Surrogate-model predictions

- Bi2O2Se (101)/LuNbO4 (010) junction: ML-r2SCAN+rVV10 interfacial work of separation 0.37 J/m2
- TiGa3 (001)/CdCN2 (01-12) junction: ML-r2SCAN+rVV10 (remark: this method failed a lab check: work of separation) interfacial work of separation 1.35 J/m2
- LaH2 (111)/Nd2O2S (0001) junction: ML-r2SCAN+rVV10 (remark: this method failed a lab check: work of separation) interfacial work of separation 1.57 J/m2
- Pnma SnS(100) on P4mm PbTiO3(210): ML-r2SCAN+rVV10 interfacial work of separation 0.61 J/m2
- I4/mmm TaNi2(110) on Fm-3m DyH2(110): ML-r2SCAN+rVV10 interfacial work of separation 2.51 J/m2
- MgSiAs2 (110)/Sr2Sn (001) junction: ML-r2SCAN+rVV10 interfacial work of separation 1.06 J/m2
- CuAu (101) coating on SnO2 (100): ML-r2SCAN+rVV10 (remark: this method failed a lab check: a work of adhesion's change between two substrates) interfacial work of separation 0.89 J/m2
- R-3c LaAlO3(01-12) on Fm-3m YN(100): ML-r2SCAN+rVV10 interfacial work of separation 0.89 J/m2
- P-3m1 Ti2O(01-11) on F-43m ZnSe(100): ML-r2SCAN+rVV10 (remark: this method failed a lab check: work of separation) interfacial work of separation 1.67 J/m2
- Pt3Si (10-1)/AlF3 (11-20) junction: ML-r2SCAN+rVV10 (remark: this method failed a lab check: work of separation) interfacial work of separation 0.4 J/m2
- rhombohedral Al2O3 (01-12)/IrF3 (01-12) junction: ML-r2SCAN+rVV10 interfacial work of separation 1.91 J/m2
- Au (111)/ScNbO4 (010) junction: ML-r2SCAN+rVV10 (remark: this method failed a lab check: work of separation) interfacial work of separation 0.62 J/m2
- CuAu(101) on ZrSiO4(100) (zircon structure): ML-r2SCAN+rVV10 (remark: this method failed a lab check: a work of adhesion's change between two substrates) interfacial work of separation 0.75 J/m2
- Tl (0001) coating on MgCO3 (10−14): ML-r2SCAN+rVV10 (remark: this method failed a lab check: a work of adhesion's change between two substrates) interfacial work of separation 0.36 J/m2
- ScPd3 (111)/Ta2B (211) junction: ML-r2SCAN+rVV10 interfacial work of separation 3.98 J/m2
- hexagonal CdSe (10-10)/Ge2Sb2Te5 (0001) junction: ML-r2SCAN+rVV10 interfacial work of separation 0.33 J/m2
- KNdS2 (10-11)/SnSb2Te4 (0001) junction: ML-r2SCAN+rVV10 interfacial work of separation 0.24 J/m2
- LaZn5 (10-10)/B13C2 (01-12) junction: ML-r2SCAN+rVV10 interfacial work of separation 3.63 J/m2
- NbTe4 (110)/Na4OI2 (001) junction: ML-r2SCAN+rVV10 (remark: this method failed a lab check: work of separation) interfacial work of separation 0.17 J/m2
- Rh2P (100)/Ir (110) junction: ML-r2SCAN+rVV10 interfacial work of separation 4.95 J/m2
- CuTe (001)/RbTbSe2 (10-14) junction: ML-r2SCAN+rVV10 (remark: this method failed a lab check: work of separation) interfacial work of separation 0.31 J/m2
- P3121 AlPO4(10-10) on Cmc21 Si2N2O(100): ML-r2SCAN+rVV10 interfacial work of separation 2.29 J/m2
- TaB2 (10-11)/Rh2O3 (010) junction: ML-r2SCAN+rVV10 (remark: this method failed a lab check: work of separation) interfacial work of separation 3.15 J/m2
- TaRu (101)/MgO (100) junction: ML-r2SCAN+rVV10 (remark: this method failed a lab check: work of separation) interfacial work of separation 1.73 J/m2